amorphous Y69Re31 oxynitride with 43% N / ML-r2SCAN+rVV10 (remark: a learned potential made the glass) / formation energy relative to the pure elements -2.5 eV atom⁻¹